Surrogate-model predictions

Within ML-predicted r²SCAN, In diffusing interstitially in cuprite copper(I) oxide (charge state +3) is found to have a migration barrier of 0.56 eV.
Ga on the Zr site adjacent to K in an interstitial position in monoclinic zirconium dioxide was studied in ML-estimated HSE06, where its complex binding energy (positive means attraction) for Ga_Zr⁻ + Kᵢ⁻ -> (Ga_Zr–Kᵢ)²⁻ equals 0.85 eV.
Within ML-predicted r²SCAN, Ru diffusing interstitially in ordered zinc-blende In₀.₅Ga₀.₅As (charge state +1) is found to have a migration barrier of 0.51 eV.
Within surrogate r²SCAN, Ru diffusing interstitially in hexagonal boron nitride (charge state +2) is found to have a migration barrier of 0.7 eV.